compound, space group, theory, result
Sc₂IrGa₃, P6₃/mmc, ML-r²SCAN, minimum unscreened plasma frequency 1.53 eV
Ce5CrN6, C2/m, ML-r²SCAN, minimum unscreened plasma frequency 1.00 eV
NiTi₂S₄, C2/m, ML-r²SCAN, F_vib including zero-point energy at 200 K 29.4 meV atom⁻¹
C₁₂Cs₈O₃Se, Cmmm, ML-r2SCAN+SOC, linear-in-k valence-band spin-splitting parameter 0.0000 eV Å